Rough figures, taken from calculations and perturbed at random.

Within the approximate r2SCAN+rVV10 approximation, the work of interfacial separation per unit area for the interface between Ga(010) and zinc blende-type BN(110) (remark: this method failed its lab check) takes the value 0.7 J/m².
Turning to the interface between Cd(0001) and TiAl-ended Ti$_3$AlN(001), the approximate r2SCAN+rVV10 work of interfacial separation per unit area amounts to about 1.61 J/m².
Estimated interface separation energy for Pm-3n Nb3Te(110) on R-3m RbErO2(10-14) (remark: this method failed a lab check: work of separation) (approximate r2SCAN+rVV10): about 1.0 J/m².
When P63mc MoN(10-11) on P63/mcm Hf5Si3(10-10) is treated with approximate r2SCAN+rVV10, the interface separation energy is 4.7 J/m².
We report the approximate r2SCAN+rVV10 interface separation energy for rhombohedral SrSn$_2$As$_2$(0001) on top of cubic RuAl(111) as 3.57 J/m².
For cubic TiIr$_3$(100) on top of cubic TiPtSn(100) (remark: this method failed a lab check: work of separation), we find the approximate r2SCAN+rVV10 interface separation energy to be about 3.73 J/m².
Here the interface separation energy for body-centered cubic Li(111) on top of rhombohedral YOF(0001) (remark: this method failed a lab check: work of separation) is given by approximate r2SCAN+rVV10 as about 0.2 J/m².
We report the approximate r2SCAN+rVV10 interface separation energy for cubic Laves phase MgCu$_2$(110) on top of B2 PrHg(110) as about 2.5 J/m².
If you need the interface separation energy for P63/mmc Zr(0001) on Pm-3m NiAl(110), approximate r2SCAN+rVV10 gives 3.64 J/m².
The approximate r2SCAN+rVV10 result for the interface separation energy of rock-salt NbN(100) on top of orthorhombic Si$_2$CN$_4$(100) (remark: this method failed a lab check: work of separation) is about 1.85 J/m².
At the approximate r2SCAN+rVV10 level, the interface separation energy for tetragonal MoSi$_2$(101) on top of cubic GaSb(110) (remark: this method failed a lab check: work of separation) is 1.28 J/m².
Question: For CoAl(110) on Ta2C(01−11) (anti-CdI2 structure), what is the work of interfacial separation per unit area in approximate r2SCAN+rVV10? Answer: about 3.99 J/m².
The interface separation energy obtained with approximate r2SCAN+rVV10 for hexagonal NdGa$_2$(0001) on top of cubic BP(111)B (remark: this method failed a lab check: work of separation) is about 2.31 J/m².
Property: interface separation energy; system: cubic YPd$_3$(111) on top of hexagonal InGaO$_3$(0001) (remark: this method failed a lab check: work of separation); approximate r2SCAN+rVV10 value: 1.62 J/m².
Within the approximate r2SCAN+rVV10 approximation, the work of interfacial separation per unit area for TiAl(101) on MoB2(10−14) (rhombohedral MoB2 structure) (remark: this method failed its lab check) takes the value about 4.14 J/m².
What does approximate r2SCAN+rVV10 give for the interface separation energy of cubic BaNbO$_3$(100) on top of hexagonal Re(10$\bar{1}$0)? 2.93 J/m².
